Estimated by a model fitted to DFT

Pnma IrGe(011) on I4/mmm SrGa4(103); surrogate r2SCAN+rVV10; work of separation per unit area 2.03 J m-2
Cmcm CaSO4(010) on P4/nmm LiOH(001); surrogate r2SCAN+rVV10; work of separation per unit area 0.3 J m-2